1. Ti3Ru4Ga (R-3m): ML-r2SCAN meta-GGA shear modulus 105 GPa
2. bilayer of CoNiSe4: ML-r2SCAN+rVV10 (remark: this method failed a lab check) work of separation 0.686 J/m²
3. La2CoSnO6 (P2_1/c), fluorine-on-oxygen substitution, Δμ at the growth limit of lowest defect ΔH_f: ML-r2SCAN with HSE06 band edges (remark: further charges may be stable) formation energy with Fermi level in mid gap 0.83 eV
4. CaMgCu (Pnma): ML-r2SCAN meta-GGA (remark: without LO-TO splitting) top optical phonon 243 cm-1
5. Mg4Zn4Te6SeS (P-1), neutral Se vacancy, Se-rich: ML-r2SCAN+rVV10 defect formation energy 4.07 eV
6. crystalline ZrAlN2 on amorphous ZrO2 with 2 O/nm² between them: ML-r2SCAN meta-GGA (remark: a learned potential made the glass; this method failed a lab check) effective work function 3.47 eV
7. amorphous Si-B-O-N (cation ratio Si:B = 83:17, N/(N+O) = 0.28): ML-r2SCAN with HSE06's shift (remark: a learned potential made the glass; this method failed a lab check) estimated Tauc gap 5.53 eV
8. Y5MgAl2 (P-3m1): ML-r2SCAN meta-GGA estimated band gap 0.00 eV
9. CsCu2F3 (Cmcm): ML-r2SCAN+rVV10 estimated band gap 1.46 eV
10. Ca3Au9Zn2 (Immm): ML-r2SCAN meta-GGA bulk modulus 88 GPa
11. SrxCa1−xSnO3 (x = 0.5)/LaGaO3 interface (substrate: KSbO3(001)): an ML model of a dielectric-dependent hybrid + spin-orbit coupling (remark: this method failed a lab check) hole barrier from the first layer into the second -0.69 eV
12. In0.375Ga0.625As0.5Sb0.5/Cd0.8125Mg0.1875S0.9375Se0.0625 interface (substrate: Zn0.125Cd0.875Se(001)): ML-HSE06 + spin-orbit coupling (remark: this method failed a lab check) electron barrier from the first layer into the second 0.06 eV
13. Ca9Cr4Sb3N4 (Pm): ML-HSE06 hybrid DFT estimated band gap 0.00 eV
14. amorphous Sb68Al32 oxynitride with 29% N: ML-r2SCAN meta-GGA (remark: a learned potential made the glass) formation energy -1.61 eV/atom
15. LaZnInSe3 (Cmcm), Zn vacancy, in the growth that favours it most: ML-r2SCAN+rVV10 with HSE06 band edges (remark: further charges may be stable) formation energy with Fermi level in mid gap 0.01 eV
16. cesium magnesium phosphate (CsMgPO4) (Pnma), cesium vacancy (V_Cs) diffusion, ion charge: 1, path: the easiest: ML-r2SCAN on a learned potential's paths migration barrier 0.62 eV
17. Ni3As (Pm-3m), (111) surface: ML-RPBE adsorption energy of H by RPBE -0.60 eV
18. Ru2TeSe3 (Pm): ML-r2SCAN+rVV10 bulk modulus 110 GPa
19. CaMgSnO4 (Imma), Sn on Ca's site: ML-HSE06 hybrid DFT (remark: further charges may be stable) transition level above valence band (+1/0) 3.32 eV
20. K3Y2AlO6 (C2/m): ML-r2SCAN meta-GGA hole mass 2.68 m_e
21. Gd4Ru7Sb6 (Im-3m), (310) surface: ML-r2SCAN meta-GGA work function 3.76 eV
22. Rb3OF8 (I-42m): ML-r2SCAN meta-GGA mean electron mass 13.6 m_e
23. MnTl2O5 (Cmcm): ML-r2SCAN+U mean electron mass 0.39 m_e
24. Y3Pt/a-HfO2 gate stack: ML-r2SCAN meta-GGA (remark: a learned potential made the glass) unrelaxed work of separation 3.58 J/m²